ScCaSiO₄F (space group C2/c, no. 15) was studied in ML-r²SCAN, where its high-frequency dielectric constant equals 3.1.
LaBiS₃ (space group P2₁/m, no. 11) was studied in ML-r2SCAN and r2SCAN+rVV10, where its high-frequency dielectric constant equals 9.
Within ML-r²SCAN, KAuN₄O₁₂ (space group P6̄2c, no. 190) is found to have a high-frequency dielectric constant of 2.6.
Zn₃B₇O₁₃Br (space group C2/c, no. 15) was studied in ML-r2SCAN and HSE06, where its high-frequency dielectric constant equals 3.0.
Within ML-r2SCAN and r2SCAN+rVV10, Fe2Si6S5 (space group C2) is found to have a high-frequency dielectric constant of 13.
Within ML-r²SCAN, Ba₃SiS₅ (space group I4/mcm, no. 140) is found to have a r2SCAN high-frequency relative permittivity of 4.9.
Al₃SiCN₃ (space group Pmn2₁, no. 31) was studied in ML-r²SCAN, where its high-frequency dielectric constant equals 4.7.
Within ML-HSE06, Ni₂CaP₂O₈ (space group I4₁cd, no. 110) is found to have a high-frequency dielectric constant of 3.1.
Within ML-HSE06, LiC₅H₃O₄P₂·H₂O (space group P1, no. 1) is found to have a high-frequency dielectric constant of 2.6.
Ga₃Sb₂PSe₉S₃ (space group C2, no. 5) was studied in ML-r2SCAN and r2SCAN+rVV10, where its high-frequency dielectric constant equals 7.7.
Within ML-r2SCAN+rVV10 and PBEsol, NdMgTl9Te7 (space group P23) is found to have a high-frequency dielectric constant of 16.
Within ML-r2SCAN+U and HSE06, Na2ZnO4 (space group I41/a) is found to have a high-frequency dielectric constant of 2.7.
Within ML-HSE06, Yb₂DyO₄Br (space group P4/mmm, no. 123) is found to have a high-frequency dielectric constant of 3.8.
GaYNaSbO₆ (space group Pc, no. 7) was studied in ML-HSE06, on the structure from r2SCAN, where its ε∞ (HSE06) equals 3.7.
Cu₄V₅Tl₆TiO₂₀ (space group P1̄, no. 2) was studied in ML-r2SCAN+U and HSE06, where its high-frequency dielectric constant equals 4.8.
Within ML-HSE06, Bi2MnAlO6 (space group P1) is found to have a high-frequency dielectric constant of 5.5.
Within ML-r2SCAN+U and HSE06, InAlMn₂F₉ (space group P1̄, no. 2) is found to have a high-frequency dielectric constant of 2.3.
Within ML-r2SCAN and r2SCAN+rVV10, AgP₁₀ (space group P1̄, no. 2) is found to have a high-frequency dielectric constant of 10.
Within ML-r²SCAN, ZnBeSe2 (space group I-42d) is found to have a high-frequency dielectric constant of 6.0.
Within ML-r²SCAN, gadolinium orthosilicate (space group P2₁/c, no. 14) is found to have a high-frequency dielectric constant of 3.7.
Within ML-r²SCAN, HgRb₂Cl₄ (space group Cmmm, no. 65) is found to have a r2SCAN high-frequency relative permittivity of 2.6.
Within ML-r2SCANh, LuLaSi₂Se₆ (space group R3, no. 146) is found to have a high-frequency dielectric constant of 5.8.
Within ML-r2SCAN+U and HSE06, NaMg2Co2AgF12 (space group P2/m) is found to have a high-frequency dielectric constant of 2.4.
HfTeO₅ (space group C2/c, no. 15) was studied in ML-r²SCAN, where its high-frequency dielectric constant equals 4.1.